These calculated values have been blurred a little, so none is exact

crystal; space group; system; method; remark; result
wurtzite AlN; -; sulfur–boron defect pair (S_{N}–B_{Al}); approximate HSE06; -; charge-state transition level (-/+) referenced to the VBM 5.44 eV
diamond cubic Si; Fd-3m; carbon–arsenic defect pair (C_{i}–As_{Si}); approximate HSE06; at or just beyond a band edge in HSE06; charge-state transition level (+/2+) referenced to the VBM 0.15 eV
antiferrodistortive SrTiO3; -; vacancy–iron defect pair (V_{O}–Fe_{Ti}); approximate HSE06; "sensitive to the host's soft mode; the perfect host can distort, which the reference lacks"; charge-state transition level (0/+) referenced to the VBM 2.87 eV
β-Ga2O3; C2/m; vacancy–germanium defect pair (V_{O}–Ge_{Ga}); approximate HSE06; Ge_Ga–v_O(+3) has rearranged away from the named sites; charge-state transition level (+/3+) referenced to the VBM 2.6 eV
monoclinic ZrO2; P2_1/c; carbon–aluminum defect pair (C_{O}–Al_{Zr}); approximate HSE06; -; charge-state transition level (2+/3+) referenced to the VBM 3.32 eV
wurtzite GaN; P6_3mc; tin–tin defect pair (Sn_{Ga}–Sn_{Ga}); approximate HSE06; at or just beyond a band edge in HSE06; charge-state transition level (0/+) referenced to the VBM 3.37 eV
m-HfO2; -; vacancy–tungsten defect pair (V_{Hf}–W_{Hf}); approximate HSE06; W_Hf–v_Hf can rearrange into a lower defect; charge-state transition level (3-/2-) referenced to the VBM 4.02 eV
cubic Sc2O3; Ia-3; O vacancy; approximate HSE06; at or just beyond a band edge in HSE06; charge-state transition level (2-/-) referenced to the VBM 6.02 eV
bixbyite In2O3; Ia-3; zinc–silicon defect pair (Zn_{In}–Si_{In}); approximate HSE06; the host may rearrange around Si_In–Zn_In(+2); charge-state transition level (+/2+) referenced to the VBM 0.62 eV
Si2N2O; Cmc2_1; fluorine replacing oxygen (F_{O}); approximate HSE06; -; charge-state transition level (-/+) referenced to the VBM 4.09 eV
4H-SiC; P63mc; O on C's site next to O on C's site; approximate HSE06; O_C–O_C(+4) may not be converged; charge-state transition level (2+/4+) referenced to the VBM 0.57 eV
β-Si3N4; P63/m; interstitial O; approximate HSE06; -; charge-state transition level (0/+) referenced to the VBM -0.37 eV